Read every value below as a machine-learned estimate of what the stated method would give, not as a calculation or measurement. Some random noise has been added.

In this work, the binding energy (cost of moving the two defects far apart, all species neutral) for Na at a site normally held by W and one Cd atom in place of a host W atom side by side in bulk 2H-WS2 at the ML-predicted HSE06 level is 0.76 eV.
Turning to the complex formed when an extra Ru atom between lattice sites joins a single Te2V defect in germanium, the ML-predicted HSE06 capture energy (drop in energy on adding one neutral interstitial to the neutral cluster) amounts to about 2.6 eV.
Within the ML-predicted HSE06 approximation, the defect binding energy (pair and separate parts all uncharged, positive means bound) for ZrSiO4 containing Y substituting for Si and Cr at an interstitial site as nearest neighbours takes the value 6.4 eV.
The ML-predicted HSE06 prediction for the binding energy of Fe on the Ge sublattice in the first coordination shell of Pt occupying one Ge site in SiGe (remark: all defects neutral) is about 0.42 eV.
For the interface segregation energy of substitutional Al on the Si site located at the Si(111)/HfGe boundary (remark: an idealized interface), ML-predicted r2SCAN yields about -1.5 eV.
Note that the ML-predicted r2SCAN segregation energy (minimum dopant energy over interface sites minus its energy within the semiconductor) for S substituting for Si in the interfacial region of VSi2 (CrSi2 type)/SiGe(001) (remark: an idealized interface) is -2.6 eV.
At the ML-predicted r2SCAN level, the energy of segregation (dopant at the optimal interface site minus dopant in the semiconductor) for Nb3Ga on Si(111) with one B atom in an interstitial position at the interface (remark: an idealized interface) is about -3.9 eV.
For the neutral complex binding energy for the Sn_Si substitutional defect as a nearest neighbour of Nb at an interstitial site in HfSiO4, the ML-predicted HSE06 value is 1.3 eV.
In ML-predicted r2SCAN+rVV10, the relaxed separation work associated with Pd(001) deposited over 1.0e15 atoms/cm² of P on baddeleyite-type HfO2(111) (remark: this method failed a lab check: a work of adhesion's change between two substrates) is 0.7 J/m².
ML-predicted HSE06 predicts the interstitial-to-cluster binding energy for a single C interstitial attached to a monovacancy with four Ge substituted in its first shell in Si (remark: all defects neutral) to be about 5.2 eV.
ML-predicted r2SCAN puts the best-site segregation energy for N at a site normally held by Si placed at the TiAl3 (D022)-on-Si(111) interface (remark: an idealized interface) at -2.30 eV.
With the ML-predicted HSE06 functional, the interstitial detachment energy (cost of moving the added interstitial far from the cluster, all species neutral) for a single MgV defect in Ge (Fd-3m) after capturing interstitial Mn works out to about 2.50 eV.
